# Learned estimates of DFT results for known or invented materials

Crystal & Space group & Case & Theory & Solution energy referenced to the solute's elemental chemical potential [eV] \\
\hline
Nb (niobium metal) & - & dilute-limit Ti incorporation & ML-r²SCAN & 0.2 \\
Cu (copper) & - & dilute-limit Ge incorporation & ML-r²SCAN & 0.1 \\
Mo (molybdenum) & - & dilute-limit B incorporation & ML-r²SCAN & 0.5 \\
hexagonal Ag (elemental silver) & P6$_{3}$/mmc & dilute-limit Cu incorporation & ML-r²SCAN & 0.4 \\